According to ML-hybrid DFT (HSE06), K$_{2}$Sb$_{2}$NpS$_{4}$ (C2/m) has an estimated bandgap of 0.96 eV.

At the ML-hybrid DFT (HSE06) level, La$_{2}$BaTiO$_{6}$ (P2$_{1}$/c) shows an estimated bandgap of 4.68 eV.

At the ML-hybrid DFT (HSE06) level, Zn$_{2}$Si$_{2}$AsP$_{3}$ (C2) shows an estimated bandgap of 1.88 eV.

According to ML-hybrid DFT (HSE06), SrV$_{2}$F$_{12}$ (R-3m) has an estimated bandgap of 5.02 eV.